formula & symmetry & theory & bulk modulus [GPa] \\
\hline
C12H11BrO4S & P-1 & ML-r2SCAN+U & 11.3 \\
HfNbGaC & P6_3mc & ML-r2SCAN & 169 \\
La3Hf3FeNiRh2Au2 & P-4m2 & ML-r2SCAN & 100 \\
Zn2SnSi2As2S & P-4m2 & ML-r2SCAN & 71 \\
V5W3 & Im-3m & ML-r2SCAN & 239 \\
AgCuCoF6 & C2/c & ML-r2SCAN+U & 54 \\
La6BiAsRh4 & P-3m1 & ML-r2SCAN & 71 \\
Ca10La45Al3In14 & P2/m & ML-r2SCAN & 32.8 \\